Calculated results with some random noise added

crystal; space group; case; functional; remark; result
gallium nitride (GaN); -; S–Mn defect pair (S(N)–Mn(Ga)); approximate DFT-HSE06; -; binding energy (positive if they attract) (Mn_Ga(+1) + S_N(+1) → Mn_Ga–S_N(+2)) 0.08 eV
ordered Hf₀.₅Zr₀.₅O₂; No. 7; Y–Al defect pair (Y(Zr)–Al(Zr)), chemically ordered alloy; approximate DFT-HSE06; -; binding energy (positive if they attract) (Al_Zr(0) + Y_Zr(0) → Al_Zr–Y_Zr(0)) 0.74 eV
gallium phosphide (GaP); -; vacancy–N defect pair (v(P)–N(P)); approximate DFT-HSE06; "N_P–v_P can rearrange into a lower defect; v_P can rearrange into a lower defect"; binding energy (positive if they attract) (N_P(0) + v_P(-1) → N_P–v_P(-1)) 0.16 eV
low quartz (silica); -; P–N defect pair (P(Si)–N(O)); approximate DFT-HSE06; -; binding energy (positive if they attract) (N_O(-1) + P_Si(+1) → N_O–P_Si(0)) 2.27 eV
2H-MoS2; P63/mmc; P on S's site next to Ta on Mo's site; approximate DFT-HSE06; -; binding energy (positive if they attract) (between neutral defects) -0.2 eV
4H-SiC; P63mc; interstitial N next to interstitial N; approximate DFT-HSE06; N_i can rearrange into a lower defect; binding energy (positive if they attract) (Fermi level at the conduction band's bottom) 1.15 eV
zinc oxide (ZnO); -; vacancy–Sn defect pair (v(Zn)–Sn(Zn)); approximate DFT-HSE06; -; binding energy (positive if they attract) (Sn_Zn(+2) + v_Zn(0) → Sn_Zn–v_Zn(+2)) 1.07 eV
zinc-blende GaAs; F-43m; Cu on Ga's site next to O on As's site; approximate DFT-HSE06; -; binding energy (positive if they attract) (Cu_Ga(-1) + O_As(+1) → Cu_Ga–O_As(0)) 1.29 eV
hafnium oxide (HfO₂); No. 29; Ti–Al defect pair (Ti(Hf)–Al(Hf)); approximate DFT-HSE06; "Al_Hf–Ti_Hf(-8) may not be converged; some electrons of Al_Hf–Ti_Hf(-8) may be the host's own"; binding energy (positive if they attract) (Al_Hf(-1) + Ti_Hf(-2) + 5 e⁻ → Al_Hf–Ti_Hf(-8)) 0.57 eV
aluminum nitride (AlN); -; vacancy–Ge defect pair (v(N)–Ge(Al)); approximate DFT-HSE06; -; binding energy (positive if they attract) (Ge_Al(+1) + v_N(+1) → Ge_Al–v_N(+2)) 0.09 eV
beta-Ga2O3; C2/m; Fe on Ga's site next to Hf on Ga's site; approximate DFT-HSE06; -; binding energy (positive if they attract) (Fermi level at the conduction band's bottom) 0.56 eV
quartz-type germanium dioxide; -; vacancy–Hf defect pair (v(Ge)–Hf(Ge)); approximate DFT-HSE06; "Hf_Ge–v_Ge(-4) may not be converged; v_Ge(-4) may not be converged; v_Ge can rearrange into a lower defect"; binding energy (positive if they attract) (Fermi level at the conduction band's bottom) 1.24 eV
IGZO (InGaZnO₄); No. 10; Mg–Al defect pair (Mg(Zn)–Al(Ga)), chemically ordered alloy; approximate DFT-HSE06; -; binding energy (positive if they attract) (Fermi level at the valence band's top) 0.38 eV
monoclinic zirconia; No. 14; vacancy–Ti defect pair (v(Zr)–Ti(Zr)); approximate DFT-HSE06; "the host may rearrange around Ti_Zr–v_Zr(0); Ti_Zr–v_Zr can rearrange into a lower defect; the host may rearrange around v_Zr(0); v_Zr can rearrange into a lower defect"; binding energy (positive if they attract) (between neutral defects) 1.14 eV
corundum (alumina); -; La–Ga defect pair (La(Al)–Ga(Al)); approximate DFT-HSE06; -; binding energy (positive if they attract) (between neutral defects) -0.16 eV
zircon-type hafnium silicate; -; oxygen divacancy (v(O)–v(O)); approximate DFT-HSE06; -; binding energy (positive if they attract) (v_O(-2) + v_O(-2) → v_O–v_O(-4)) 0.06 eV
BN; F-43m; C on N's site next to S on N's site; approximate DFT-HSE06; -; binding energy (positive if they attract) (C_N(0) + S_N(+1) → C_N–S_N(+1)) 0.46 eV
2H-tungsten disulfide; -; tungsten divacancy (v(W)–v(W)); approximate DFT-HSE06; v_W–v_W(-3) may not be converged; binding energy (positive if they attract) (v_W(-2) + v_W(-1) → v_W–v_W(-3)) 1.1 eV
A-type lanthanum oxide; -; oxygen divacancy (v(O)–v(O)); approximate DFT-HSE06; -; binding energy (positive if they attract) (v_O(0) + v_O(+1) → v_O–v_O(+1)) 0.06 eV
rhombohedral lanthanum aluminate; -; Si–Mg defect pair (Si(Al)–Mg(Al)); approximate DFT-HSE06; -; binding energy (positive if they attract) (between neutral defects) 5.6 eV